Estimates from a network trained on simulations for real and hypothetical materials (not first-principles results).

ML-r²SCAN+rVV10 with HSE06 band edges run on P-3m1 MgBe2N2(0001) with a Fm-3m Co2MnSi(110) overlayer (remark: this method failed a lab check) finished: p-type Schottky barrier height = 1.80 eV
ML-r2SCAN run on ordered Li0.5K1.5MoO4 (space group P63mc) finished: largest squared electromechanical coupling coefficient for thickness vibration = 7.15 %
ML-r2SCAN run on InGeS (space group P21/c) finished: elastic modulus c12 = 28 GPa
ML-r2SCAN run on Ni3Ga (space group P63/mmc) finished: lowest plasmon energy = 15.8 eV